Machine-learning estimates, not calculations

Calculations on P6/mmm YCu5(11-21) on I4/mmm TaNi2(112) with ML-r2SCAN+rVV10 yield an interface separation energy of 4 J m⁻². Calculations on monoclinic As2S3(010) covered by hexagonal CrSb(10-10) with ML-r2SCAN+rVV10 (remark: this method failed a lab check: work of separation) yield an interface separation energy of 0.9 J m⁻².